A fitted model's guesses for real and hypothetical materials

ML-r²SCAN predicts that W5Si3 on top of InAlAs2(110) has an interface energy of 1.63 J/m².